Estimates, from a fitted model

Table. ML-estimated bandgap [eV].
CeSeO is 1.57
HgB$_2$Se$_4$ is 2.17
YScGa2O6 is 4.84
Sc0.52Ga0.48N is 3.38
NH4FeCl3 is 3.48
Ce$_{0.9}$Ho$_{0.1}$NbO$_4$ is 3.28
Rb$_4$Cr$_2$CuCl$_{12}$ is 1.87
Ge$_{0.44}$Pb$_{0.56}$Se is 0.73
Cu1.92O0.78Cl0.132I0.168 is 2.10
Cr$_3$Cd$_2$InTe$_8$ is 0.52
K$_{0.05}$Rb$_{0.95}$TaO$_3$ is 3.48
CsTmCdS$_3$ is 3.22
Eu$_{0.95}$Sr$_{0.05}$Ga$_2$Se$_4$ is 2.23
CuCrO$_{3.9}$S$_{0.1}$ is 1.19
RuP$_3$(BaO$_4$)$_3$ is 2.15
CNF is 8.54
KSr$_2$Nb$_3$O$_{10}$ is 3.36
Be0.1Hg0.9O is 2.15
VInGe2S8 is 2.03
Ba$_{0.95}$Sr$_{0.05}$MoO$_4$ is 4.44
Li0.99Cu1.01ZnGeS4 is 2.51
Li3In9GeSe16 is 1.95
Ba$_3$Dy$_2$P$_{3.6}$Si$_{0.4}$S$_{16}$ is 3.34
BaGaInTe$_4$ is 1.41